Approximate values from a learned model for known or invented materials:

Crystal	Theory	Remark	Result
β-(Al0.375Ga0.625)2O3/β-Al0.25In0.25Ga1.5O3 interface on a (−201) β-Al1.25In0.25Ga0.5O3 substrate	an ML model of a dielectric-dependent hybrid+SOC	this method failed a lab check	conduction band step from β-Al0.75Ga1.25O3 to β-Al0.25In0.25Ga1.5O3 -0.50 eV
β-(In0.125Ga0.875)2O3/β-(Al0.75Ga0.25)2O3 interface on a (−201) β-Ga2O3 substrate	an ML model of a dielectric-dependent hybrid+SOC	this method failed a lab check	conduction band step from β-In0.25Ga1.75O3 to β-Al1.5Ga0.5O3 1.24 eV
BaZrO3/Ba0.5Pb0.5HfO3 interface on a (001) SrTiO3 substrate	an ML model of a dielectric-dependent hybrid+SOC	this method failed a lab check	conduction band step from BaZrO3 to Ba0.5Pb0.5HfO3 -0.46 eV
β-Al0.5In0.5GaO3/β-(Ga0.75In0.25)2O3 interface on a (010) β-Ga2O3 substrate	an ML model of a dielectric-dependent hybrid+SOC	this method failed a lab check	conduction band step from β-Al0.5In0.5GaO3 to β-Ga1.5In0.5O3 -0.38 eV
β-Al0.75In0.5Ga0.75O3/β-Al1.5Lu0.25Y0.25O3 interface on a (−201) β-Al0.25Ga1.75O3 substrate	an ML model of a dielectric-dependent hybrid+SOC	this method failed a lab check	conduction band step from β-Al0.75In0.5Ga0.75O3 to β-Al1.5Lu0.25Y0.25O3 1.68 eV
SrSnO3/NaTaO3 interface on a (001) BaSnO3 substrate	an ML model of a dielectric-dependent hybrid+SOC	this method failed a lab check	conduction band step from SrSnO3 to NaTaO3 0.32 eV
AgTaO3/BiScO3 interface on a (001) Ba0.5Ca0.5TiO3 substrate	an ML model of a dielectric-dependent hybrid+SOC	this method failed a lab check	conduction band step from AgTaO3 to BiScO3 0.61 eV
β-Ga2O3/β-AlGaO3 interface on a (010) β-In0.25Ga1.75O3 substrate	an ML model of a dielectric-dependent hybrid+SOC	this method failed a lab check	conduction band step from β-Ga2O3 to β-AlGaO3 1.02 eV
β-Al0.5In0.25Ga1.25O3/β-AlGaO3 interface on a (010) β-Al0.25In0.25Ga1.5O3 substrate	an ML model of a dielectric-dependent hybrid+SOC	this method failed a lab check	conduction band step from β-Al0.5In0.25Ga1.25O3 to β-AlGaO3 0.81 eV
NaTa0.25Nb0.75O3/CaHfO3 on NaSbO3(001)	an ML model of a dielectric-dependent hybrid+SOC	this method failed a lab check	conduction band step from NaTa0.25Nb0.75O3 to CaHfO3 2.91 eV
β-Al0.5Ga1.5O3/β-Al1.25In0.5Ga0.25O3 on β-AlGaO3(001)	an ML model of a dielectric-dependent hybrid+SOC	this method failed a lab check	conduction band step from β-Al0.5Ga1.5O3 to β-Al1.25In0.5Ga0.25O3 -0.06 eV
SrSn0.75Ti0.25O3/Ba0.5Pb0.5SnO3 interface on a (001) YLuO3 substrate	an ML model of a dielectric-dependent hybrid+SOC	this method failed a lab check	conduction band step from SrSn0.75Ti0.25O3 to Ba0.5Pb0.5SnO3 -1.57 eV
β-(Al0.75In0.25)2O3/β-AlIn0.25Ga0.75O3 interface on a (001) β-Ga2O3 substrate	an ML model of a dielectric-dependent hybrid+SOC	this method failed a lab check	conduction band step from β-Al1.5In0.5O3 to β-AlIn0.25Ga0.75O3 -0.26 eV
KNb0.5Sb0.5O3/LaAl0.75Sc0.25O3 interface on a (001) La0.5Bi0.5In0.5Y0.5O3 substrate	an ML model of a dielectric-dependent hybrid+SOC	this method failed a lab check	conduction band step from KNb0.5Sb0.5O3 to LaAl0.75Sc0.25O3 1.87 eV
AgNbO3/BiAl0.25Sc0.75O3 interface on a (001) LaAl0.75Ga0.25O3 substrate	an ML model of a dielectric-dependent hybrid+SOC	this method failed a lab check	conduction band step from AgNbO3 to BiAl0.25Sc0.75O3 1.43 eV
β-Ga2O3/β-Al0.75In0.5Ga0.75O3 interface on a (−201) β-Al1.5Ga0.5O3 substrate	an ML model of a dielectric-dependent hybrid+SOC	this method failed a lab check	conduction band step from β-Ga2O3 to β-Al0.75In0.5Ga0.75O3 0.08 eV
β-Al0.5In0.25Ga1.25O3/β-(Al0.75In0.25)2O3 interface on a (−201) β-Al1.25Ga0.75O3 substrate	an ML model of a dielectric-dependent hybrid+SOC	this method failed a lab check	conduction band step from β-Al0.5In0.25Ga1.25O3 to β-Al1.5In0.5O3 0.70 eV
SrSn0.75Ti0.25O3/La0.5Y0.5ScO3 interface on a (001) GdScO3 substrate	an ML model of a dielectric-dependent hybrid+SOC	this method failed a lab check	conduction band step from SrSn0.75Ti0.25O3 to La0.5Y0.5ScO3 1.53 eV
SrHfS3/BaTiO3 interface on a (001) KNbO3 substrate	an ML model of a dielectric-dependent hybrid+SOC	this method failed a lab check	conduction band step from SrHfS3 to BaTiO3 -0.70 eV
β-(Al0.25Ga0.75)2O3/β-Al0.5In0.25Ga1.25O3 interface on a (010) β-Al0.75Ga1.25O3 substrate	an ML model of a dielectric-dependent hybrid+SOC	this method failed a lab check	conduction band step from β-Al0.5Ga1.5O3 to β-Al0.5In0.25Ga1.25O3 -0.31 eV
Sr0.5Pb0.5HfO3/KTa0.75Sb0.25O3 interface on a (001) SrTiO3 substrate	an ML model of a dielectric-dependent hybrid+SOC	this method failed a lab check	conduction band step from Sr0.5Pb0.5HfO3 to KTa0.75Sb0.25O3 -1.03 eV
LaInO3/Ca0.5Pb0.5ZrO3 interface on a (001) BaSn0.5Ti0.5O3 substrate	an ML model of a dielectric-dependent hybrid+SOC	this method failed a lab check	conduction band step from LaInO3 to Ca0.5Pb0.5ZrO3 0.31 eV
Ca0.5Pb0.5Zr0.5Sn0.5O3/Ba0.5Pb0.5Zr0.75Ge0.25O3 interface on a (001) SrHfO3 substrate	an ML model of a dielectric-dependent hybrid+SOC	this method failed a lab check	conduction band step from Ca0.5Pb0.5Zr0.5Sn0.5O3 to Ba0.5Pb0.5Zr0.75Ge0.25O3 -0.33 eV
Sr0.5Pb0.5SnO3/LaLuO3 interface on a (001) BaSnO3 substrate	an ML model of a dielectric-dependent hybrid+SOC	this method failed a lab check	conduction band step from Sr0.5Pb0.5SnO3 to LaLuO3 3.45 eV